Predictions of a model fitted to DFT for possibly hypothetical materials (not calculations):

* AlGa$_6$PtRh$_8$ [Im-3m]: ML-r²SCAN shear modulus of elasticity 83 GPa
* Ba$_3$Ni$_4$Ti$_2$ [P-31m]: ML-r²SCAN+rVV10 shear modulus of elasticity 11.0 GPa
* CoGaMgRu [F-43m]: ML-r²SCAN shear modulus of elasticity 66 GPa
* AlCs$_6$Sb$_3$ [P6$_3$/mmc]: ML-r²SCAN+rVV10 shear modulus of elasticity 7.0 GPa
* Na2Mg6In2Ga5Ge3 [Pm]: ML-r²SCAN shear modulus of elasticity 25.2 GPa
* KWO2 [I-42d]: ML-r²SCAN+rVV10 shear modulus of elasticity 19.8 GPa
* HfCu2Zn3 [P63/mmc]: ML-r²SCAN shear modulus of elasticity 63 GPa
* K$_2$Se$_3$TlY [P2$_1$3]: ML-PBEsol shear modulus of elasticity 10.4 GPa
* Be$_4$Cu$_3$Mg$_3$O$_{10}$ [P4$_2$/mmc]: ML-r²SCAN+U shear modulus of elasticity 78 GPa
* CsHfReN4 [P-3]: ML-r²SCAN+rVV10 shear modulus of elasticity 18.5 GPa
* C$_8$Hf$_6$V$_3$W$_3$Zr$_4$ [P3m1]: ML-r²SCAN shear modulus of elasticity 122 GPa
* Au$_3$Zr$_8$ [C2/m]: ML-r²SCAN shear modulus of elasticity 50 GPa
* N$_{16}$W$_4$Y$_7$Zr [Pm]: ML-r²SCAN shear modulus of elasticity 65 GPa
* AsCuO$_6$Ta [P-31c]: ML-r²SCAN+U shear modulus of elasticity 64 GPa
* Cr$_4$OZn [Cmcm]: ML-r²SCAN shear modulus of elasticity 78 GPa
* Co$_4$Ga$_3$Ru [P4/mmm]: ML-r²SCAN shear modulus of elasticity 86 GPa